Surrogate-model predictions

tetragonal Nb5Se4(110) grown on CsCl-type TmTl(111) / ML-predicted r2SCAN+rVV10 / separation work: 1.53 J/m²
PbFCl-type LaSF(001) grown on orthorhombic PdSe2(001) / ML-predicted r2SCAN+rVV10 / separation work: 0.63 J/m²
tetragonal CdAs2(100) grown on rhombohedral MoS2(0001) / ML-predicted r2SCAN+rVV10 / separation work: 0.41 J/m²
cubic PdCu3(110) grown on tetragonal Co2B(110) / ML-predicted r2SCAN+rVV10 / separation work: 4.06 J/m²
rock-salt InTe(111) grown on cubic CoSi(110) / ML-predicted r2SCAN+rVV10 / separation work: 1.36 J/m²
interface between In(101) and B-ended HfB2(0001) / ML-predicted r2SCAN+rVV10 (remark: this method has passed no lab check, and failed one on pairs that react) / ideal work of separation (W_sep): 2.31 J/m²
I4/mcm Ta2B(001) on P-4m2 InGaP2(100) [zincblende (110)] / ML-predicted r2SCAN+rVV10 (remark: this method failed a lab check: work of separation) / separation work: 3.2 J/m²
hexagonal Dy(0001) grown on monoclinic MoO2(010) / ML-predicted r2SCAN+rVV10 / separation work: 3.78 J/m²